A machine-learned model estimated all of the following values to approximate the stated functional; they are not calculations or measurements. Some random noise has been added.

System: Cu(001) on TiSi-ended Mn5Si3-type Ti5Si3(0001) with an amount of N equivalent to 0.67 ML trapped beneath the film (remark: not checked against measurements); functional: surrogate r2SCAN; separation energy per unit area (after relaxation, impurity kept on the side that minimizes the energy): about 1.05 J/m².
Applied to the Ca_Si substitutional defect immediately neighbouring substitutional Cl on the Si site in Si, surrogate HSE06 gives the binding energy (drop in energy from two distant neutral defects to one neutral pair) as 3.57 eV.
For the segregation energy of the amorphous Ba0.8La0.2O1.1/Si(001) heterointerface hosting Zn on a host lattice site (remark: an idealized interface; a learned potential made the glass), surrogate r2SCAN yields -0.4 eV.
The table lists the surrogate HSE06 binding energy (neutral pair relative to its separate neutral parts, positive if bound) for Li on the W sublattice and a single Li atom replacing W on neighbouring sites in monolayer WSe2 as 0.4 eV.
Modelling substitutional As at an interface site in the amorphous HfTiO4/Si(001) stack (remark: an idealized interface; a learned potential made the glass) with surrogate r2SCAN, one finds that the interfacial dopant segregation energy is about -0.4 eV.
Property: work of separation (relaxed separated slabs minus the joined interface, per unit area, with the impurity on its preferred side); system: Al(111) bonded to antifluorite-type Li2O(111) with a sheet density of 6.3e14 Cl atoms per cm² in between (remark: not checked against measurements); surrogate r2SCAN value: about 0.2 J/m2.
For a system consisting of the first-neighbour pair formed by the Pt-on-Ge substitution and an interstitial W atom in SiGe, ordered as zinc blende (the real alloy is random), the surrogate HSE06 binding energy (cost of moving the two defects far apart, all species neutral) is 1.8 eV.
At the surrogate r2SCAN level, the work of separation (relaxed, with the impurity staying on whichever surface gives the lower energy) for Ag(111) in contact with Ca-ended orthorhombic perovskite-type CaTiO3(010) across an interface containing O at a coverage of 1.07 ML (remark: not checked against measurements) is 1.4 J/m².
